Estimated by a model fitted to DFT

Fe on Ga's site next to Zr on In's site in CuAu-I ordered InGaAs2 [P-4m2] (an ordered alloy) was studied in ML-HSE06 hybrid DFT, where its binding energy (positive if they attract) (between neutral defects) equals 0.62 eV.
As on N's site next to Mg on Al's site in wurtzite AlN [P63mc] was studied in surrogate HSE06 hybrid DFT (remark: shallow levels aren't counted), where its transition level above valence band (+2/+1) equals 1.03 eV.
Gallium at a substitutional site complexed with interstitial carbon (Ga$_{C}$–C$_{i}$) in C [Fd$\bar{3}$m] was studied in ML-estimated HSE06 hybrid DFT (remark: shallow levels aren't counted), where its transition level below conduction band (+1/0) equals 3.72 eV.
Mg on Ga's site next to P on O's site in beta-Ga2O3 [C2/m] was studied in surrogate HSE06 hybrid DFT (remark: shallow levels aren't counted), where its transition level below conduction band (+2/0) equals 1.74 eV.
Hafnium substituting for zirconium complexed with interstitial iron (Hf$_{Zr}$–Fe$_{i}$) in zircon-type ZrSiO$_4$ was studied in estimated HSE06 hybrid DFT (remark: shallow levels aren't counted), where its transition level below conduction band (+2/+1) equals 3.99 eV.
Hafnium substituting for zinc complexed with a zinc-on-gallium antisite (Hf$_{Zn}$–Zn$_{Ga}$) in InGaZnO$_4$ (indium gallium zinc oxide) [P2/m] (ordered alloy structure) was studied in ML-predicted HSE06 hybrid DFT, where its binding energy (positive if they attract) (Fermi level at the valence band's top) equals 0.13 eV.
Within ML-predicted HSE06 hybrid DFT, bromine substituting for oxygen complexed with interstitial oxygen (Br$_{O}$–O$_{i}$) in A-type La$_2$O$_3$ is found to have a binding energy (positive if they attract) (Br_O(+1) + O_i(+2) → Br_O–O_i(+3)) of 0.26 eV.
Within ML-HSE06 hybrid DFT, nitrogen substituting for oxygen complexed with tungsten substituting for aluminum (N$_{O}$–W$_{Al}$) in θ-Al$_2$O$_3$ [C2/m] is found to have a binding energy (positive if they attract) (N_O(0) + W_Al(+2) → N_O–W_Al(+2)) of 2.28 eV.